Neural-network predictions for possibly hypothetical materials

Calculations on the (110) surface of Ba4HfSb4 in P42/nmc (from the bulk band edges) with ML-r2SCAN+rVV10 yield a VBM depth below vacuum of 3.55 eV. Calculations on the (110) surface of Si5O9Te in P21 (from the bulk band edges) with ML-hybrid DFT (HSE06) yield a VBM depth below vacuum of 7.36 eV. Calculations on ScBiO2F2(110) in F-43m (from the bulk band edges) with ML-DFT (r2SCAN) yield a VBM depth below vacuum of 6.11 eV. Calculations on C14H28NiW2O12(01-2) in P-1 (from the bulk band edges) with ML-hybrid DFT (HSE06) yield a VBM depth below vacuum of 5.71 eV. Calculations on BaPdF5(10-2) in C2/c (from the bulk band edges) with ML-DFT (r2SCAN) yield a VBM depth below vacuum of 6.48 eV. With ML-r2SCAN+rVV10, we obtain for K2Hg3Si2S8(10-1) in C2 (from the bulk band edges) a VBM depth below vacuum of 5.73 eV. With ML-r2SCAN+rVV10, we obtain for CdFe2Te4(101) in I-42m (from the bulk band edges) a VBM depth below vacuum of 5.44 eV. Calculations on K2Tl2PtO6(001) in C2/m (from the bulk band edges) with ML-hybrid DFT (HSE06) yield a VBM depth below vacuum of 2.75 eV. Calculations on K2La3O8(100) in P4bm (from the bulk band edges) with ML-r2SCAN+U yield a VBM depth below vacuum of 3.82 eV. With ML-hybrid DFT (HSE06), we obtain for Bi3CuO6(001) in P21 (from the bulk band edges) a VBM depth below vacuum of 5.95 eV. With ML-DFT (r2SCAN), we obtain for Cs2KY3Te4Se2O24(102) in I-4 (from the bulk band edges) a VBM depth below vacuum of 6.71 eV. Calculations on Sc2SiO5(100) in P21/c (from the bulk band edges) with ML-hybrid DFT (HSE06) yield a VBM depth below vacuum of 7.57 eV. With ML-hybrid DFT (HSE06), we obtain for Co2Ti4O9F2(1-10) in P1 (from the bulk band edges) a VBM depth below vacuum of 7.26 eV. Calculations on AlGeTe(01-12) in P-3m1 (from the bulk band edges) with ML-r2SCAN+rVV10 yield a VBM depth below vacuum of 4.75 eV. With ML-hybrid DFT (HSE06), we obtain for Sr3In2P4(0001) in P63/mcm (from the bulk band edges) a VBM depth below vacuum of 4.03 eV. Calculations on PtSiAs(121) in Pbca (from the bulk band edges) with ML-hybrid DFT (HSE06) yield a VBM depth below vacuum of 5.35 eV. Calculations on B9C2N9(12-1) in Pm (from the bulk band edges) with ML-DFT (r2SCAN) yield a VBM depth below vacuum of 5.75 eV. With ML-DFT (r2SCAN), we obtain for CuBa5O6(10-1) in C2/m (from the bulk band edges) a VBM depth below vacuum of 2.92 eV. With ML-r2SCAN+rVV10, we obtain for BaRa7O8(001) in P-421c (from the bulk band edges) a VBM depth below vacuum of 2.81 eV. With ML-r2SCAN+U, we obtain for FeIn(PO4)2(100) in I-4m2 (from the bulk band edges) a VBM depth below vacuum of 8.47 eV. With ML-hybrid DFT (HSE06), we obtain for Ca2NdTaO6(010) in Pc (from the bulk band edges) (remark: 4f levels left out) a VBM depth below vacuum of 7.26 eV. With ML-hybrid DFT (HSE06), we obtain for GeSeO4(112) in Cmcm (from the bulk band edges) a VBM depth below vacuum of 8.60 eV. With ML-DFT (r2SCAN), we obtain for Bi2TiO5(101) in Pnma (from the bulk band edges) a VBM depth below vacuum of 5.40 eV. Calculations on NaCd(SO4)F(10-4) in P21/c (from the bulk band edges) with ML-hybrid DFT (HSE06) yield a VBM depth below vacuum of 8.51 eV. Calculations on the (10-10) surface of Cs3W2Cl9 in P63/mmc (from the bulk band edges) with ML-hybrid DFT (HSE06) yield a VBM depth below vacuum of 5.41 eV. With ML-hybrid DFT (HSE06), we obtain for WSb3(PO4)6(12-32) in R3 (from the bulk band edges) a VBM depth below vacuum of 7.52 eV. Calculations on ThTaVHgO8(001) in Amm2 (from the bulk band edges) with ML-hybrid DFT (HSE06) yield a VBM depth below vacuum of 8.38 eV. Calculations on Ca2Cu2InF12(011) in P-1 (from the bulk band edges) with ML-hybrid DFT (HSE06) yield a VBM depth below vacuum of 9.13 eV. Calculations on BaZnSeO(110) in Cm (from the bulk band edges) with ML-hybrid DFT (HSE06) yield a VBM depth below vacuum of 4.98 eV. With ML-r2SCAN+U, we obtain for Li7W5O16(12-2) in P-1 (from the bulk band edges) a VBM depth below vacuum of 4.72 eV. With ML-r2SCAN+U, we obtain for the (010) surface of Cs3CeTaMo2O12 in Cc (from the bulk band edges) a VBM depth below vacuum of 6.22 eV. Calculations on MgNi4O5(010) in Immm (from the bulk band edges) with ML-r2SCAN+U yield a VBM depth below vacuum of 5.09 eV.